crystal & symmetry & system & theory & remark & result \\
\hline
interface of β-Al$_{1.25}$In$_{0.25}$Ga$_{0.5}$O$_{3}$ with β-Al$_{0.75}$In$_{0.5}$Ga$_{0.75}$O$_{3}$ on a (001) β-Al$_{0.75}$In$_{0.5}$Ga$_{0.75}$O$_{3}$ substrate & - & - & an ML model of a dielectric-dependent hybrid with spin–orbit coupling & this method failed a lab check & VBM of β-Al$_{1.25}$In$_{0.25}$Ga$_{0.5}$O$_{3}$ relative to β-Al$_{0.75}$In$_{0.5}$Ga$_{0.75}$O$_{3}$ -0.24 eV \\
NiSb–diamond (100) interface & - & - & ML-r2SCAN with HSE06 band edges & this method failed a lab check & Φ$_{Bn}$ 4.48 eV \\
β-AlGaO3/β-Al0.75Ga1.25O3 on β-Al1.5In0.25Ga0.25O3(010) & - & - & an ML model of a dielectric-dependent hybrid with spin–orbit coupling & this method failed a lab check & VBM of β-AlGaO$_{3}$ relative to β-Al$_{0.75}$Ga$_{1.25}$O$_{3}$ -0.03 eV \\
orthorhombic La$_{5}$Zn$_{2}$N$_{2}$ & Ima2 & - & ML-r2SCAN+rVV10 & - & Drude plasma energy ħΩ_p 1.78 eV \\
orthorhombic BaFZn$_{2}$ & Cmcm & - & ML-r²SCAN & - & Drude plasma energy ħΩ_p 3.75 eV \\
interface of GaAs$_{1-x}$Sb$_{x}$ (x = 0.5) with AlAs$_{1-x}$Sb$_{x}$ (x = 0.3125) on a (001) GaSb substrate & - & - & ML-HSE06 with spin–orbit coupling & this method failed a lab check & VBM of GaAs$_{0.5}$Sb$_{0.5}$ relative to AlAs$_{0.6875}$Sb$_{0.3125}$ 0.48 eV \\
triclinic CaGeO$_{4}$ & P1 & V$_{\mathrm{Ca}}$ & ML-r2SCAN with HSE06 band edges & further charges may be stable & acceptor ionization energy (0/-) 1.30 eV \\
tetragonal ZnLa$_{2}$Al$_{2}$O$_{7}$ & I4/mmm & - & ML-HSE06 & - & high-frequency dielectric constant 4.06 \\